Formula & Space group & Case & Method & Remark & Result \\
\hline
Zr₆CP₂ & C2/m, No. 12 & neutral vacant Zr site, in the zirconium-rich limit & ML-r2SCAN & - & E_f 3.36 eV \\
Fe₆Ru₆Rh₂O₁₇ & P-4m2, No. 115 & - & ML-r2SCAN & - & ΔEf -1.15 eV per atom \\
Mo(111)/WSSe monolayer (S side down) & - & - & ML-r2SCAN+rVV10 & - & unrelaxed separation energy per unit area 1.84 J/m² \\
Mn₄InPd₁₆Pt & I4/mmm, No. 139 & - & ML-r2SCAN & - & Drude plasma frequency calculated with r2SCAN 4.10 eV \\
HfN(100)/GaS monolayer & - & - & ML-r2SCAN+rVV10 with HSE06 band edges & this method failed a lab check & n-SBH 0.57 eV \\
SrPd2AsP & I4/mmm & (105) surface & ML-r2SCAN & - & surface energy per unit area 0.81 J/m² \\
Cd4SnPt3O12 & C2/m & - & ML-r2SCAN & - & bulk modulus 144 GPa \\
MgLaAgSe₃(100) slab & P2₁/m, No. 11 & from the bulk band edges & ML-r2SCAN+rVV10 & - & VBM depth below vacuum 5.65 eV \\
YNi₂PaO₆ & P2₁/c, No. 14 & - & ML-r2SCAN+U & - & modulus of rigidity (G) 62 GPa \\
Pt4PdCu3 & P4/mmm & - & ML-r2SCAN & - & plasma frequency ωp 5.98 eV \\
La4SiSbSe2 & P2/m & - & ML-r2SCAN+rVV10 & - & modulus of rigidity (G) 37.6 GPa \\
Pb(001) in contact with LiNbO₃(11−20) & - & - & ML-r2SCAN+rVV10 & this method failed a lab check & ideal work of separation 0.34 J/m² \\
interface of Ge₀.₉₆₈₇₅Si₀.₀₃₁₂₅ with Ge₀.₂₅Si₀.₇₅, pseudomorphic on Si₀.₅Ge₀.₅(001) & - & - & ML-HSE06 + SOC & this method failed a lab check & barrier height for electrons going from Si₀.₀₃₁₂₅Ge₀.₉₆₈₇₅ to Si₀.₇₅Ge₀.₂₅ -0.47 eV \\
YPd₂Si(110) slab & Pnma, No. 62 & - & an ML model of the study of adsorption in HSE06 (starting from r2SCAN+rVV10's structures) & - & HSE06 ΔE_ads(S) -2.23 eV \\
P63/mmc Cr2AlC(0001) on Fd-3m ZnGa2O4(111) & - & - & ML-r2SCAN+rVV10 & this method failed a lab check & ideal work of separation 3.00 J/m² \\
Nb3Mo on amorphous ZrO2 with 2 O/nm² between them & - & - & ML-r2SCAN & a learned potential made the glass & unrelaxed interfacial separation energy per unit area 3.46 J/m² \\